Machine-learning estimates, not calculations

Task: estimate the estimated HSE06 result for substitutional copper on the zinc sublattice paired with a Mn_Zn substitution in zinc-blende ZnSe (remark: shallow levels aren't counted).
Answer: transition level above valence band (0/-1) 0.75 eV

Q: What does ML-HSE06 give for Se in place of one N atom next to Se substituting for N in wurtzite AlN (remark: shallow levels aren't counted)?
A: The transition level above valence band (+2/+1) is 4.75 eV.

Task: estimate the estimated HSE06 result for a complex of a B atom occupying a W site and N substituting for Se in 2H-WSe2 (remark: shallow levels aren't counted).
Answer: 0/-1 charge-state transition energy above the VBM 0.32 eV

Q: What does ML-HSE06 give for a complex of bismuth at a silicon site and a H_i interstitial in zinc-blende SiGe (an ordered alloy) (remark: shallow levels aren't counted)?
A: The ε(+2/0) referenced to the valence band edge is 0.02 eV.